{"compound": "Zn in W at 550 K", "method": "ML-r2SCAN", "free energy of segregation to grain boundaries [eV]": -0.92}
{"compound": "V solute in Ti at 400 K", "method": "ML-r2SCAN", "free energy of segregation to grain boundaries [eV]": -0.23}